A hydrogen interstitial defect in CaF$_{2}$ in Pbcn, no. 60 was studied in ML-HSE06 (remark: further charges may be stable), where its transition level above valence band (+1/0) equals 6.43 eV.
Within ML-r²SCAN, Cs$_{3}$PSe$_{2}$Au$_{2}$ in Pmn2$_{1}$, no. 31 is found to have an electronic permittivity of 5.03.
Fe$_{3}$In$_{7}$ in Fmmm, no. 69 was studied in ML-r²SCAN, where its mean linear thermal expansion at 300 K equals 18.8 ppm/K.
Sc$_{5}$NiS$_{4}$ in C2/m, no. 12 was studied in ML-r²SCAN, where its bulk modulus equals 97 GPa.